1. LiCuF₃ in #140: ML-HSE06 bandgap calculated with spin–orbit coupling (SOC) 4.66 eV
2. La₂TiMoO₈ in #102: ML-HSE06 bandgap calculated with spin–orbit coupling (SOC) 3.86 eV
3. YBi6Zn4 in P-6m2: ML-r2SCAN bandgap calculated with spin–orbit coupling (SOC) 0.00 eV
4. Ti₉ZnIn₃Pd₃Au₄ in #5: ML-r2SCAN bandgap calculated with spin–orbit coupling (SOC) 0.00 eV
5. MoCr₂Ga in #40: ML-r2SCAN bandgap calculated with spin–orbit coupling (SOC) 0.00 eV
6. Sc₃Mn₉Zn₄Ni₃₂ in #65: ML-r2SCAN bandgap calculated with spin–orbit coupling (SOC) 0.00 eV
7. Na₂Li₄Cd₃Si₃Te₁₂ in #111: ML-HSEsol bandgap calculated with spin–orbit coupling (SOC) 1.69 eV
8. YCo₄In in #174: ML-r2SCAN bandgap calculated with spin–orbit coupling (SOC) 0.00 eV
9. Na₂LiB₂Te₄Au in #4: ML-r2SCAN bandgap calculated with spin–orbit coupling (SOC) 1.43 eV
10. NiSn₄Sb₅ in #139: ML-r2SCAN+rVV10 bandgap calculated with spin–orbit coupling (SOC) 0.00 eV
11. TaRhNiZn in I-4m2: ML-r2SCAN bandgap calculated with spin–orbit coupling (SOC) 0.00 eV
12. magnesium selenide in #186: ML-HSE06 bandgap calculated with spin–orbit coupling (SOC) 3.59 eV
13. N₃SeO₄F₅ in #14: ML-HSE06 bandgap calculated with spin–orbit coupling (SOC) 4.57 eV
14. Al(ClO₃)₃ in #173: ML-r2SCAN bandgap calculated with spin–orbit coupling (SOC) 5.39 eV
15. Hf₆ScBe₃N₁₁ in #52: ML-r2SCAN bandgap calculated with spin–orbit coupling (SOC) 1.02 eV
16. La₂Rh₃PdBi₄ in #115: ML-r2SCAN+rVV10 bandgap calculated with spin–orbit coupling (SOC) 0.00 eV
17. Ba₂SnTe₄ in #11: ML-HSE06+D3 bandgap calculated with spin–orbit coupling (SOC) 0.98 eV
18. CaLa₇Sc₇Se₂₂ in #194: ML-r2SCAN+rVV10 bandgap calculated with spin–orbit coupling (SOC) 1.20 eV
19. AgCdBiS₃ in #20: ML-HSE06+D3 bandgap calculated with spin–orbit coupling (SOC) 1.52 eV
20. U₂Ti₄Co₃PC in #194: ML-r2SCAN bandgap calculated with spin–orbit coupling (SOC) 0.00 eV
21. Ba₂FeSi in #160: ML-r2SCAN+rVV10 bandgap calculated with spin–orbit coupling (SOC) 0.01 eV
22. Na₃Sc₃TiS₈ in #166: ML-HSE06 bandgap calculated with spin–orbit coupling (SOC) 1.87 eV
23. Ga₂Cu₂Re₄SnPdPt₈ in #59: ML-r2SCAN bandgap calculated with spin–orbit coupling (SOC) 0.00 eV
24. CaB₂C₆ in #114: ML-HSE06 bandgap calculated with spin–orbit coupling (SOC) 1.10 eV